Estimates, from a fitted model

# ML-estimated band gap E_g [eV]; ML-estimated atomic volume Ω [Å³/atom]; ML-estimated melting point [K]; ML-estimated bulk modulus B [gigapascals]; ML-estimated highest phonon frequency [cm-1]
K2GeP2 | 1.75 28.4 980 23.0 415
Al<sub>0.85</sub>Ga<sub>0.15</sub>Sb<sub>0.6</sub>As<sub>0.4</sub> | 1.50 26.2 1300 64 369
CsPWO<sub>6</sub> | 3.65 15.65 1400 59 1266
monoclinic Cs<sub>3</sub>(Au<sub>4</sub>Se<sub>3</sub>)<sub>2</sub> (space group C2/m, #12) | 2.12 30.3 840 12.4 247
strontium tin arsenide (Sr<sub>3</sub>Sn<sub>2</sub>As<sub>4</sub>) | 0.59 29.0 1400 45.4 218
Li<sub>0.95</sub>Ba<sub>0.05</sub>In<sub>2</sub>AgSe<sub>4</sub> | 1.62 26.7 1200 39.5 324
Y0.8Hf0.2Se1.9 | 0.86 23.5 1700 70 246
Lu0.99Y0.01FeSe3 | 0.58 22.4 1400 51 245
CsY(SeO<sub>4</sub>)<sub>2</sub> | 4.94 16.65 1100 36.5 962
K<sub>1.8</sub>Rb<sub>0.2</sub>CoAg<sub>2</sub>S<sub>4</sub> | 1.53 23.8 980 29.9 390
KP<sub>2</sub>I<sub>3</sub>O<sub>12.48</sub>S<sub>0.52</sub> | 3.68 15.52 750 33.7 1174
LaSbSe<sub>1.4</sub>S<sub>0.6</sub>O | 1.00 23.3 1300 56 473
cesium cerium sulfide (CsCeS<sub>3</sub>) | 2.26 29.4 1400 37.5 389
K<sub>2</sub>SeO<sub>3</sub> | 4.97 18.59 940 24.7 792
mercury manganese telluride (Hg<sub>0.88</sub>Mn<sub>0.12</sub>Te) | 0.44 31.9 870 40.5 180
Gd<sub>0.747</sub>Eu<sub>0.083</sub>Yb<sub>0.1</sub>Er<sub>0.02</sub>Sc<sub>0.05</sub>VO<sub>4</sub> | 3.51 13.79 1900 124 917
Tl<sub>4</sub>S<sub>3</sub>Pb | 0.85 27.5 830 24.1 224
rubidium rhenium hydride (Rb<sub>2</sub>ReH<sub>9</sub>) | 5.51 13.66 590 14.6 2013
cubic rhenium nitride (Re<sub>3</sub>N<sub>7</sub>) (space group Im-3m, #229) | 1.19 11.94 1500 200 1002
Nb<sub>2</sub>O<sub>2</sub>(S<sub>2</sub>O<sub>5</sub>)(SO<sub>3</sub>)<sub>2</sub> | 3.38 14.62 690 20.0 1180
Al0.16Cd0.84Sb0.1Te0.9 | 1.46 32.6 1100 39.4 304
dysprosium vanadium telluride (DyVTe<sub>4</sub>) | 0.24 28.4 1300 36.0 255
Pb0.84Li0.16Se | 0.62 27.5 1100 45.2 157
Pb0.97Bi0.03S | 0.41 26.2 1300 53 78.7